| Formula | Space group | Case | Functional | Remark | Formation energy at the VBM for charge state +2 [eV] |
|---|---|---|---|---|---|
| chalcopyrite SnMgP2 | - | P on the Mg site (P_{Mg}), growth conditions giving the lowest defect formation energy | ML-r2SCAN with HSE06 band edges | further charges may be stable | 0.6 |
| sodium samarium selenide (NaSmSe2) | R-3m, rhombohedral | substitutional Fe on the Sm site, in the growth that favours it most | ML-r2SCAN+rVV10 with HSE06 band edges | further charges may be stable | 0.9 |
| Sn3Ba2O8 | #12 | N-on-O substitution (N_{O}), growth conditions giving the lowest defect formation energy | ML-r2SCAN with HSE06 band edges | further charges may be stable | 1.5 |
| TaLaCaO5 | #15 | missing O atom (v_{O}), growth conditions giving the lowest defect formation energy | ML-r2SCAN with HSE06 band edges | further charges may be stable | -6.4 |
| SiO2 | #154 | C-on-Si substitution (C_{Si}), growth conditions giving the lowest defect formation energy | ML-r2SCAN with HSE06 band edges | further charges may be stable | 1.0 |
| Ba2In2O5 | Ima2 | In vacancy, in the growth that favours it most | ML-r2SCAN with HSE06 band edges | further charges may be stable | 2.7 |
| Al2Ca3F12 | #58 | Ga-on-F substitution (Ga_{F}), growth conditions giving the lowest defect formation energy | ML-r2SCAN with HSE06 band edges | further charges may be stable | -5.5 |
| Be3ZnTe4 | #215 | Li-on-Zn substitution (Li_{Zn}), growth conditions giving the lowest defect formation energy | ML-r2SCAN with HSE06 band edges | further charges may be stable | 2.2 |
| ScTa5O14 | C2 | interstitial Sc, in the growth that favours it most | ML-r2SCAN with HSE06 band edges | further charges may be stable | -5.1 |
| Zn3B2Pb6S10 | #148 | S on the Zn site (S_{Zn}), growth conditions giving the lowest defect formation energy | ML-r2SCAN+rVV10 with HSE06 band edges | further charges may be stable | 0.9 |
| Cd2Si3O8 | #12 | missing Si atom (v_{Si}), growth conditions giving the lowest defect formation energy | ML-r2SCAN with HSE06 band edges | further charges may be stable | 4.7 |
| Cd3Cs2Te4 | #62 | missing Te atom (v_{Te}), growth conditions giving the lowest defect formation energy | ML-r2SCAN+rVV10 with HSE06 band edges | further charges may be stable | -0.3 |
| Bi2Ca3Ba9P6 | #8 | Li-on-Ca substitution (Li_{Ca}), growth conditions giving the lowest defect formation energy | ML-r2SCAN+rVV10 with HSE06 band edges | further charges may be stable | 1.0 |
| MgBaSe2 | Pmn21 | interstitial Se, in the growth that favours it most | ML-r2SCAN+rVV10 with HSE06 band edges | further charges may be stable | 0.5 |
| ZnTa2O6 | P42/mnm | Cr on Zn's site, in the growth that favours it most | ML-r2SCAN with HSE06 band edges | further charges may be stable | -4.4 |
| AlNaSeS | #136 | missing Se atom (v_{Se}), growth conditions giving the lowest defect formation energy | ML-r2SCAN with HSE06 band edges | further charges may be stable | -1.6 |
| BeCdS2 | #122 | missing Cd atom (v_{Cd}), growth conditions giving the lowest defect formation energy | ML-r2SCAN with HSE06 band edges | further charges may be stable | 1.0 |
| Sr4As2S | #122 | interstitial Sr (Sr_{i}), growth conditions giving the lowest defect formation energy | ML-r2SCAN+rVV10 with HSE06 band edges | further charges may be stable | 0.5 |
| Al2Be4Se4S3 | #40 | missing Se atom (v_{Se}), growth conditions giving the lowest defect formation energy | ML-r2SCAN with HSE06 band edges | further charges may be stable | -0.9 |
| C6H6Li2O6 | #12 | interstitial O (O_{i}), growth conditions giving the lowest defect formation energy | ML-r2SCAN with HSE06 band edges | further charges may be stable | 1.2 |
| ScSbS3 | #62 | missing S atom (v_{S}), growth conditions giving the lowest defect formation energy | ML-r2SCAN+rVV10 with HSE06 band edges | further charges may be stable | -0.5 |
| CaC2O4 | #12 | interstitial O (O_{i}), growth conditions giving the lowest defect formation energy | ML-r2SCAN with HSE06 band edges | further charges may be stable | 1.5 |
| Zn3NiSe4 | #31 | interstitial Se (Se_{i}), growth conditions giving the lowest defect formation energy | ML-r2SCAN+rVV10 with HSE06 band edges | further charges may be stable | 1.8 |
| Ga13Cs3As10 | #131 | Si-on-As substitution (Si_{As}), growth conditions giving the lowest defect formation energy | ML-r2SCAN with HSE06 band edges | further charges may be stable | 1.6 |